Approximate values: calculated results with some random noise added.

Within approximate DFT-r2SCAN, the solute-vacancy binding energy (positive if they attract) for diffusion of tantalum-site gold via tantalum vacancies in bcc Ta comes to about 0.33 eV.
This section concerns diffusion of oxygen-site nitrogen via oxygen vacancies in tetragonal SnO (q = -1) (remark: In r2SCAN, at the highest saddle, a mostly filled level lies 0.15 eV above the host's conduction edge, so with that method's gap the defect may not hold this charge there), whose upper bound on the migration barrier (in all three dimensions) in approximate DFT-r2SCAN is 3.0 eV.
In approximate r2SCAN+rVV10, the work of separation associated with cadmium (0001) on top of anti-CdI2-type tantalum hemicarbide (01−12) is 2.9 J/m².
When a nearest-neighbor C_O–Si_Ga pair in beta-Ga2O3 is treated with approximate DFT-r2SCAN, the lowest energy found relative to the nearest pair (charge -1, 4.41 Å apart) is 0.30 eV.
Evaluating the hole barrier from the first layer into the second for In0.4375Al0.4375Ga0.125As0.0625Sb0.9375/GaSb on GaSb(001) with approximate HSE06 + spin-orbit coupling gives about -0.1 eV.
At the approximate DFT-r2SCAN level, the migration barrier (in all three dimensions) for aluminum hopping between interstitial positions in zinc-blende CdTe (q = +1) is 0.71 eV.
Within the approximate HSE06 + spin-orbit coupling approximation, the segregation energy from the bulk for a-Ti0.62(Si,Ge)0.38/Si0.5Ge0.5 contact sample no. 4 with Ga_Ge at film site no. 6 (7 Ti + 2 Si coordination) takes the value about -0.27 eV.
With exchange and correlation described by approximate DFT-r2SCAN, the metastable transition level above valence band (+2/+1) for F_C in 4H-SiC is about 0.31 eV.
Property: migration barrier (in all three dimensions); system: antimony hopping between interstitial positions in zinc-blende GaAs (q = +1); approximate DFT-HSE06 value: 0.8 eV.
The table lists the approximate DFT-r2SCAN energy relative to the main interface site (in place of N, in the sixth atomic layer of GaN) for P_N at the In0.25Ga0.75N/GaN(0001) interface (2.85×10¹⁴ cm⁻²) as about 0.42 eV.
At the approximate DFT-r2SCAN level, the unrelaxed work of separation for crystalline Pt on amorphous Al2O3 (remark: a learned potential made the glass) is 1.24 J/m².
The approximate r2SCAN+rVV10 with HSE06 band edges data give the hole barrier from the lower sheet into the upper for the magnesium hydroxide/MoSi2N4 vdW heterojunction (remark: this method failed a lab check: barrier for holes) as -0.1 eV.
Turning to Al on C's site next to Si on C's site in C (Fd-3m), the approximate DFT-HSE06 binding energy (positive if they attract) (between neutral defects) amounts to about -1.48 eV.
The approximate DFT-HSE06 number for the binding energy (positive if they attract) (between neutral defects) of a nearest-neighbor C_Si–F_i pair in diamond cubic Si (Fd-3m) is 1.05 eV.
Entry for a nearest-neighbor N_O–Vac_O pair in alpha-quartz GeO2 (P3121) (remark: N_O–v_O(0) has rearranged away from the named sites): approximate DFT-r2SCAN binding energy (positive if they attract) (N_O(0) + v_O(0) → N_O–v_O(0)) = about 0.8 eV.
